Estimated by a model fitted to DFT

| crystal | theory | remark | result |
|---|---|---|---|
| cubic ScRh3(100) on cubic Ge(100) | ML-r²SCAN+rVV10 | this method failed a lab check: work of separation | work per unit area to separate the interface into two free surfaces 4.43 J/m2 |
| Pm-3m ScPt(111) on Pnma Sb2Se3(100) | ML-r²SCAN+rVV10 | this method failed a lab check: work of separation | work per unit area to separate the interface into two free surfaces 2.16 J/m2 |
| Ca(001) on Ni2Si(210) (Co2Si structure) | ML-r²SCAN+rVV10 | this method has passed no lab check, and failed one on pairs that react | reversible work per unit area to separate the interface into two free surfaces 2.31 J/m2 |
| hexagonal ScB2(10-11) on tetragonal AcOBr(001) | ML-r²SCAN+rVV10 | this method failed a lab check: work of separation | work per unit area to separate the interface into two free surfaces 0.37 J/m2 |
| cubic InSb(110) on tetragonal CuInS2(110) | ML-r²SCAN+rVV10 | - | work per unit area to separate the interface into two free surfaces 0.55 J/m2 |
| cubic LuRh2(100) on monoclinic CuAl(11-2) | ML-r²SCAN+rVV10 | - | work per unit area to separate the interface into two free surfaces 3.88 J/m2 |
| TaSi2(0001) covered by CuAu(101) | ML-r²SCAN+rVV10 | this method has passed no lab check, and failed one on pairs that react | reversible work per unit area to separate the interface into two free surfaces 3.14 J/m2 |
| F-43m CdS(110) on I4/mmm KrF2(112) | ML-r²SCAN+rVV10 | - | work per unit area to separate the interface into two free surfaces 0.47 J/m2 |
| orthorhombic SiSe2(010) on cubic CuI(100) | ML-r²SCAN+rVV10 | - | work per unit area to separate the interface into two free surfaces 0.39 J/m2 |
| cubic TiN(100) on orthorhombic Pd3B(110) | ML-r²SCAN+rVV10 | - | work per unit area to separate the interface into two free surfaces 1.88 J/m2 |
| cubic ScPd3(111) on cubic DyH2(111) | ML-r²SCAN+rVV10 | - | work per unit area to separate the interface into two free surfaces 2.38 J/m2 |
| tetragonal Hf5Te4(110) on rhombohedral LaCuO3(10-14) | ML-r²SCAN+rVV10 | - | work per unit area to separate the interface into two free surfaces 3.34 J/m2 |
| orthorhombic ZrSi2(021) on TiSi2(010) [Cmcm] | ML-r²SCAN+rVV10 | - | work per unit area to separate the interface into two free surfaces 2.7 J/m2 |
| orthorhombic Ru2Si(001) on cubic HoS(100) | ML-r²SCAN+rVV10 | - | work per unit area to separate the interface into two free surfaces 2.37 J/m2 |
| tetragonal TlInSe2(110) on rhombohedral NaNO3(10-14) | ML-r²SCAN+rVV10 | - | work per unit area to separate the interface into two free surfaces 0.32 J/m2 |
| P63/mmc TiSe(10-10) on Pm-3n V3Sn(110) | ML-r²SCAN+rVV10 | - | work per unit area to separate the interface into two free surfaces 3.51 J/m2 |